Estimated by a model fitted to DFT

formula & functional & remark & work of separation [J/m²] \\
\hline
Cs(110)/Sr$_{2}$NI(10$\bar{1}$4) junction & ML-estimated r²SCAN+rVV10 & this method failed a lab check: work of separation & 0.2 \\
W$_{5}$Si$_{3}$(110)/FeP$_{2}$(010) junction & ML-estimated r²SCAN+rVV10 & this method failed a lab check: work of separation & 3.2 \\
P63/mmc Zn(0001) on Pnma Ca2Sn(100) & ML-estimated r²SCAN+rVV10 & this method failed a lab check: work of separation & 1.4 \\
HfGe$_{2}$(010)/PtP$_{2}$(100) junction & ML-estimated r²SCAN+rVV10 & this method failed a lab check: work of separation & 2.8 \\
Ni$_{3}$P(100)/ZrGe$_{2}$(010) junction & ML-estimated r²SCAN+rVV10 & - & 3.3 \\
I-42d CdSiAs2(101) on Fd-3m Si(100) & ML-estimated r²SCAN+rVV10 & - & 1 \\
Cs(100)/TbTe(100) junction & ML-estimated r²SCAN+rVV10 & - & 0.5 \\
PrCd(100)/WO$_{3}$(001) junction & ML-estimated r²SCAN+rVV10 & this method failed a lab check: work of separation & 3.8 \\
Pt(100)/PdSe$_{2}$(001) junction & ML-estimated r²SCAN+rVV10 & this method failed a lab check: work of separation & 1.8 \\
Mg(0001) deposited on Mg-terminated KMgF$_{3}$(001) & ML-estimated r²SCAN+rVV10 & this method failed a lab check: a work of adhesion's change between two substrates & 0.3 \\
Fd-3m LuIr2(110) on P213 CoSi(110) & ML-estimated r²SCAN+rVV10 & - & 4.4 \\
Imma BaAg2(112) on P63/mmc BaAgP(10-10) & ML-estimated r²SCAN+rVV10 & this method failed a lab check: work of separation & 1.1 \\